Estimated by a model fitted to DFT

Task: estimate the ML-estimated HSE06 result for the In_C-V_C pair [-2] in SiC (4H).
Answer: activation energy for migration 4.7 eV

Task: estimate the ML-estimated r2SCAN result for Pt interstitial in charge state 0 in CdTe (F-43m) (zinc-blende).
Answer: migration barrier 0.59 eV

Task: estimate the ML-r2SCAN result for vacancy-mediated oxygen diffusion in Cu (Fm-3m) (fcc, on Cu's site, paired with a vacancy of Cu).
Answer: migration barrier 0.78 eV

Q: What does ML-estimated HSE06 give for interstitially diffusing As with charge 0 in HfSiO4 (I41/amd) (zircon-type)?
A: The migration barrier is 0.65 eV.

Q: What does ML-predicted r2SCAN give for O-site F with an adjacent O vacancy [+1] in wurtzite BeO?
A: The activation energy for migration is 4.85 eV.

Q: What does ML-r2SCAN give for interstitial Re diffusion in ZnS (F-43m) (zinc-blende, charge +1)?
A: The migration barrier is 1.24 eV.

Q: What does ML-predicted HSE06 give for W substituting Y and migrating via a Y vacancy with charge 0 in rhombohedral YOF?
A: The migration energy is 3.49 eV.

Q: What does estimated r2SCAN give for interstitially diffusing Be, q = +2 in zinc-blende BAs?
A: The long-range migration barrier is 1.09 eV.

Task: estimate the ML-estimated r²SCAN result for interstitial vanadium diffusion in rutile SnO$_2$ (+1 charge state).
Answer: migration barrier 0.94 eV

Q: What does ML-predicted HSE06 give for O on interstitial sites carrying total charge +2 in CaF2 (fluorite-type)?
A: The migration barrier is 1.2 eV.

Task: estimate the estimated r2SCAN result for Cr atom at an interstitial site carrying total charge +2 in zinc-blende ZnTe.
Answer: migration barrier 0.75 eV

Task: estimate the ML-predicted r2SCAN result for Br migration by the vacancy mechanism in ZrN (Fm-3m) (rock-salt, on Zr's site, paired with a vacancy of Zr).
Answer: migration barrier 3.1 eV

Task: estimate the ML-HSE06 result for Nb migration by the interstitial mechanism in ZrSiO4 (I41/amd) (zircon-type, charge +1).
Answer: migration barrier 0.67 eV

Task: estimate the ML-predicted r2SCAN result for migration of interstitial Si in C (Fd-3m) (diamond-cubic, charge +2).
Answer: kinetic barrier to long-range diffusion 2.17 eV

Task: estimate the surrogate HSE06 result for mobile interstitial Mn in the +2 charge state in anatase TiO2.
Answer: kinetic barrier to long-range diffusion 0.82 eV

Task: estimate the ML-estimated r2SCAN result for Cu_i with charge 0 in GaSb (zinc-blende).
Answer: migration barrier 0.24 eV